compound  symmetry  system  method  result
chromium(V) fluoride  Pbcm  at 300 K  ML-r2SCAN+U  isotopically pure lattice thermal conductivity 1.2 W/(m K)
CaGe4O9  C2  -  ML-DFT-r2SCAN  mean lattice thermal conductivity with one isotope of each element at 300 K by the Boltzmann equation in r2SCAN 5 W/(m K)
bismuth sulphide  R-3m  at 300 K  ML-r2SCAN+rVV10  isotopically pure lattice thermal conductivity 2.7 W/(m K)
RhSnTaO6  P4_2nm  at 300 K  ML-DFT-r2SCAN  isotopically pure lattice thermal conductivity 20 W/(m K)
MgAlGaTe4  I-4  at 300 K  ML-r2SCAN+rVV10  isotopically pure lattice thermal conductivity 5 W/(m K)
barium gallate  I422  at 300 K  ML-r2SCAN+rVV10  isotopically pure lattice thermal conductivity 3.1 W/(m K)
YSCl  P2_1/c  -  ML-r2SCAN+rVV10  mean lattice thermal conductivity with one isotope of each element at 300 K by the Boltzmann equation in r2SCAN 2.9 W/(m K)
YAl3Bi2O9  P-1  at 300 K  ML-DFT-r2SCAN  isotopically pure lattice thermal conductivity 4 W/(m K)
RbAc3F10  R3  at 300 K  ML-DFT-r2SCAN  isotopically pure lattice thermal conductivity 1.6 W/(m K)
KGaPo2  I4/mcm  at 300 K  ML-r2SCAN+rVV10  isotopically pure lattice thermal conductivity 1.5 W/(m K)
CaBi2O4  Pmm2  at 300 K  ML-DFT-r2SCAN  isotopically pure lattice thermal conductivity 3.1 W/(m K)
RbHoO2  R-3m  at 300 K  ML-DFT-r2SCAN  isotopically pure lattice thermal conductivity 8 W/(m K)
AgAl5S8  P-42m  temperature: 300  ML-r2SCAN+rVV10  mean lattice thermal conductivity with one isotope of each element at 300 K by the Boltzmann equation in r2SCAN 4 W/(m K)
AgNbO3  R-3  -  ML-DFT-r2SCAN  mean lattice thermal conductivity with one isotope of each element at 300 K by the Boltzmann equation in r2SCAN 1.8 W/(m K)
Na3CoCu2S6  Pnnm  temperature: 300  ML-r2SCAN+rVV10  mean lattice thermal conductivity with one isotope of each element at 300 K by the Boltzmann equation in r2SCAN 2.5 W/(m K)
LiCa2ICl4  P-1  -  ML-r2SCAN+rVV10  mean lattice thermal conductivity with one isotope of each element at 300 K by the Boltzmann equation in r2SCAN 1.2 W/(m K)
AuBaO2  R-3m  temperature: 300  ML-DFT-r2SCAN  mean lattice thermal conductivity with one isotope of each element at 300 K by the Boltzmann equation in r2SCAN 4 W/(m K)
Zn2PN3  Cmc2_1  -  ML-DFT-r2SCAN  mean lattice thermal conductivity with one isotope of each element at 300 K by the Boltzmann equation in r2SCAN 31 W/(m K)
CsYTe4  P4/nbm  at 300 K  ML-r2SCAN+rVV10  isotopically pure lattice thermal conductivity 1.2 W/(m K)
KBa2ReO6  I4/m  temperature: 300  ML-DFT-r2SCAN  mean lattice thermal conductivity with one isotope of each element at 300 K by the Boltzmann equation in r2SCAN 0.9 W/(m K)
RaTi2O5  C2  at 300 K  ML-DFT-r2SCAN  isotopically pure lattice thermal conductivity 2.9 W/(m K)
Li3Mg2ZnAs3  Imm2  temperature: 300  ML-r2SCAN+rVV10  mean lattice thermal conductivity with one isotope of each element at 300 K by the Boltzmann equation in r2SCAN 4 W/(m K)
MnFeNiO4  P2/m  at 300 K  ML-r2SCAN+U+rVV10  isotopically pure lattice thermal conductivity 17 W/(m K)
BeAl2ZnGa2Se8  I-4m2  -  ML-r2SCAN+rVV10  mean lattice thermal conductivity with one isotope of each element at 300 K by the Boltzmann equation in r2SCAN 9 W/(m K)